β-(Al$_{0.375}$Ga$_{0.625}$)$_{2}$O$_{3}$/β-Al$_{0.5}$In$_{0.5}$GaO$_{3}$ heterojunction, coherently strained to (001)-oriented β-AlGaO$_{3}$; an ML model of a dielectric-dependent hybrid+SOC (remark: this method failed a lab check); conduction band lineup (β-Al$_{0.5}$In$_{0.5}$GaO$_{3}$ measured from β-Al$_{0.75}$Ga$_{1.25}$O$_{3}$) -0.83 eV
Bi$_{31}$CrO$_{32}$Se$_{16}$ [No. 35]; ML-DFT (r2SCAN); predicted band-gap energy 0.96 eV
La$_{3}$S$_{4}$–GaSb(001) interface; ML-DFT (r2SCAN); γ$_{int}$ 0.45 J m-2
Mg5CuZn [P4/mmm]; ML-DFT (r2SCAN); formation energy from the elements -0.01 eV per atom
AtH$_{2}$Na$_{3}$ [No. 139]; ML-DFT (r2SCAN); optical permittivity ε$_{opt}$ 3.26
AsCl$_{3}$EuSr$_{2}$ (100) [No. 123]; ML-DFT (r2SCAN); ionization potential 2.44 eV
InLa$_{2}$N$_{7}$Si$_{3}$ [No. 58]; ML-DFT (r2SCAN); formation energy from the elements -1.29 eV per atom
BiF$_{6}$LiMg [No. 163], V$_{\mathrm{Bi}}$ center; ML-hybrid DFT (HSE06) (remark: further charges may be stable); donor level (+1/0) above E$_{v}$ 1.10 eV
amorphous Si80Ca20 oxynitride with 62% N; ML-r2SCAN with HSE06's shift (remark: a learned potential made the glass; this method failed a lab check); predicted Tauc band gap 4.91 eV
MgOIrSn [P2/m]; ML-DFT (r2SCAN); predicted band-gap energy 0.00 eV
Mg$_{3}$O$_{9}$W$_{2}$ [No. 15]; ML-DFT (r2SCAN); static dielectric constant 13.5
Ga$_{5}$N$_{4}$Zr (11$\bar{3}$) [No. 12]; ML-DFT (r2SCAN); electron work function 3.94 eV
P [No. 166], Rh in dilute solid solution; ML-r2SCAN+rVV10; solution energy E$_{sol}$ (elemental solute reference) -0.20 eV
a-Sc-P-O-N (cation ratio Sc:P = 73:27, N/(N+O) = 0.36); ML-r2SCAN with HSE06's shift (remark: a learned potential made the glass; this method failed a lab check); predicted Tauc band gap 4.04 eV
Ge$_{2}$O$_{6}$W [No. 162]; ML-r2SCAN+U; K$_{0}$ 258 GPa
Ge [No. 141], Bi in dilute solid solution; ML-DFT (r2SCAN); solution energy E$_{sol}$ (elemental solute reference) 1.21 eV
a-Si–Se (21 at.% Si and 79 at.% Se); an ML model of a learned potential; mass per unit volume 3.43 g cm⁻³
Zr [No. 194], Au in dilute solid solution; ML-DFT (r2SCAN); solution energy E$_{sol}$ (elemental solute reference) -0.70 eV
Ba5SrMg2Si4O16 [C2]; ML-DFT (r2SCAN); r2SCAN-calculated ε$_{inf}$ 3.17
LiLuOSe [P4/nmm]; ML-DFT (r2SCAN); static dielectric constant 16.0
Sr2CaCdP2Cl7F7 [I-4]; ML-hybrid DFT (HSE06); optical permittivity ε$_{opt}$ 2.74
AtK$_{14}$NaPb$_{7}$Te$_{14}$ [No. 160]; ML-r2SCAN+rVV10; modulus of elasticity in shear 11.4 GPa
Ga$_{6}$Te$_{8}$Th (10$\bar{1}$0) [No. 164]; ML-DFT (r2SCAN); ionization potential 5.07 eV
TaN(10$\bar{1}$0) [P$\bar{6}$2m]/Si$_{2}$N$_{2}$O(010) Schottky contact; ML-r2SCAN+rVV10 with HSE06 band edges (remark: this method failed a lab check); n-type Schottky barrier 3.77 eV